## MgSeS₂ (R3̄m, No. 166), (011̄2) slab
ML-r²SCAN+rVV10 results
surface energy: 0.32 J/m2

## P-3m1 CaMg2As2(10-11) on R-3c Al2O3(01-12)
ML-r²SCAN+rVV10 with HSE06 band edges results
valence offset (film less substrate): 4.13 eV